Learned estimates of DFT results for known or invented materials (not first-principles results):

Mn12Co5Sb2O31 in C2, at 300 kelvin | ML-r2SCAN+U | specific-heat-weighted anharmonic phonon linewidth in percent of frequency 1.28
Y2AuGaO5 in P31m | ML-r²SCAN | θ_D (from mean phonon frequency) 603 K
Sc8Sb2TeSeI8 in P2/m | ML-r²SCAN | total magnetic moment per atom 0.000 Bohr magnetons per atom
Eu3IrO7 in Cmcm | ML-r²SCAN | DOS spin polarization at E_F 100 %
Sr4ZrN4(1 3 3) in P-1 | ML-r²SCAN | E_SS − E_V (filled surface states) 0.205 eV
HgGa2Te3S in P1 | ML-r2SCAN+rVV10 and PBEsol+U | maximum longitudinal piezoelectric voltage coefficient g_33* 46 mV m/N
BaMnPt5P2 in P4/mmm | ML-r²SCAN | interband imaginary permittivity ε″ at 0.5 eV 31.9
GdAu2Cd in Pmma | ML-r²SCAN | lowest energy among non-FM spin configurations, referenced to FM -8 meV per magnetic atom